# Learned estimates of DFT results for real and hypothetical materials (not first-principles results)

ML-r2SCAN+rVV10 gives TlAgCo2Cl6 (C2/c) a VB1–VB2 splitting in the spin channel of the VBM of 0.005 eV.

ML-r²SCAN predicts that Y7Co2Se2 (Imm2) has an Im ε_inter at ħω = 1.25 eV of 23.2.

ML-r²SCAN predicts that LaMgNiSi2 (I4mm) (remark: probably metallic, and in good metals electrons carry most of the heat) has a κ_min of 1.02 W/m·K.

ML-r2SCAN+rVV10 and r2SCAN predicts that MgCd2Te3 (Cc) has a frequency ω of the strongest infrared-active mode of 239 cm-1.

ML-r²SCAN predicts that AcY7CoGe4 (P1) has an Im ε_inter at ħω = 3 eV of 12.0.

ML-r²SCAN gives Ca5Si2NiRh (R-3m) a universal anisotropy index A^U of 1.69.

ML-r2SCAN+rVV10 predicts that Li3Sr2YbAsSb2 (Amm2) has a ρ of 5.09 g/cc.

ML-r²SCAN gives MgSi (Pnma) an average elastic wave velocity v_m of 4.48 km/s.

ML-r2SCAN shifted to the HSE06 gap predicts that RaSeO4 (I41/a) has an ordinary-ray index of refraction at a wavelength of 589 nm of 1.73.

ML-HSE06 gives BaPu(AsS4)2 (I-4) an estimated min. direct gap of 1.52 eV.

ML-r2SCAN+rVV10 predicts that Zn5Te3Se2 (Cm) has a formation energy E_f calculated with spin–orbit coupling (SOC) of -0.63 eV atom⁻¹.

ML-r2SCAN+rVV10 and r2SCAN predicts that Cu2InGaTe4 (I-4) has an average longitudinal optical (LO) phonon energy of 22.8 meV.